Machine-learning estimates, not calculations

| crystal | space group | case | method | remark | result |
|---|---|---|---|---|---|
| GaP | - | Sr_Ga–Ta_Ga complex | ML-predicted HSE06 | - | binding energy for (Sr_Ga-Ta_Ga)^{×} from Sr_Ga′ + Ta_Ga^{•} (isolated defects minus complex) 0.53 eV |
| h-BN | P63/mmc | Ga on N's site next to interstitial F | estimated HSE06 | shallow levels aren't counted | (+3/+2) charge transition level above the VBM 0.03 eV |